Neural-network predictions for materials that may not exist:

compound & symmetry & method & static permittivity \\
\hline
GeNd₇Rb₇S₁₅Se & No. 166 & ML-r2SCAN and r2SCAN+rVV10 & 14 \\
Cu₆F₁₄KTl & No. 15 & ML-r2SCAN and HSE06 & 9 \\
BaCaCo3O8 & R-3m & ML-r2SCAN+U and HSE06 & 13 \\
Ga₂Nd₃O₁₂Sc₃ & No. 1 & ML-DFT (r2SCAN) & 20 \\
NaGdSi2O6 & C2/c & ML-DFT (r2SCAN) & 8 \\
FeO₅Zr₂ & No. 63 & ML-PBEsol+U & 16 \\
BeCuGaS₄Zn & No. 17 & ML-r2SCAN and r2SCAN+rVV10 & 9 \\
Ca₄O₂₂Si₄Ti₅ & No. 12 & ML-DFT (r2SCAN) & 29 \\
K₄Ni₃O₆ & No. 1 & ML-r2SCAN+U and HSE06 & 8 \\
C₆H₆AgNO₂ & No. 14 & ML-DFT (r2SCAN) & 5.0 \\
Hf₂O₆Se & No. 14 & ML-r2SCAN+D4 & 18 \\
Al₂InNd₆S₁₃Sb & No. 2 & ML-DFT (r2SCAN) & 22 \\